Predictions of a model fitted to DFT for materials that may not exist (not calculations)

crystal & functional & remark & electron barrier from the first layer into the second [eV] \\
\hline
Hg0.125Zn0.5625Cd0.3125Se0.4375Te0.5625/ZnTe on ZnTe(001) & ML-HSE06+SOC & this method failed a lab check & 0.93 \\
Si$_{1-x}$Ge$_x$ (x = 0.90625)–Hg$_{0.3125}$Zn$_{0.6875}$S$_{0.5625}$Se$_{0.4375}$ heterointerface on In$_{0.125}$Al$_{0.0625}$Ga$_{0.8125}$As(001) & ML-HSE06+SOC & this method failed a lab check & -0.36 \\
Al$_x$Ga$_{1-x}$As (x = 0.875)–Al$_{0.125}$Ga$_{0.875}$As$_{0.625}$P$_{0.375}$ heterointerface on GaAs(001) & ML-HSE06+SOC & this method failed a lab check & 0.10 \\
In$_{0.0625}$Ga$_{0.9375}$As$_{0.625}$Sb$_{0.375}$–In$_{0.1875}$Al$_{0.3125}$Ga$_{0.5}$As$_{0.8125}$P$_{0.1875}$ heterointerface on InP(001) & ML-HSE06+SOC & this method failed a lab check & 0.20 \\
In$_{0.75}$Al$_{0.0625}$Ga$_{0.1875}$P–CdSe heterointerface on ZnTe(001) & ML-HSE06+SOC & this method failed a lab check & -0.30 \\
InP–AlAs$_{1-x}$Sb$_x$ (x = 0.625) heterointerface on GaSb(001) & ML-HSE06+SOC & this method failed a lab check & 0.70 \\
AlSb–MgSe$_{1-x}$Te$_x$ (x = 0.375) heterointerface on In$_{0.75}$Al$_{0.25}$As(001) & ML-HSE06+SOC & this method failed a lab check & -0.13 \\
In$_x$Al$_{1-x}$As (x = 0.4375)–In$_x$Ga$_{1-x}$Sb (x = 0.3125) heterointerface on MgS$_{0.5}$Se$_{0.5}$(110) & ML-HSE06+SOC & this method failed a lab check & -0.15 \\
GaSb–In$_x$Al$_{1-x}$As (x = 0.9375) heterointerface on Zn$_{0.375}$Cd$_{0.625}$Se(001) & ML-HSE06+SOC & this method failed a lab check & -0.96 \\
In$_x$Al$_{1-x}$P (x = 0.5)–Zn$_x$Mg$_{1-x}$Se (x = 0.8125) heterointerface on Ge(110) & ML-HSE06+SOC & this method failed a lab check & -0.06 \\
In0.4375Al0.375Ga0.1875P/In0.5625Ga0.4375As on GaAs(001) & ML-HSE06+SOC & this method failed a lab check & -0.59 \\
AlAs–In$_x$Al$_{1-x}$P (x = 0.625) heterointerface on GaAs(110) & ML-HSE06+SOC & this method failed a lab check & 0.06 \\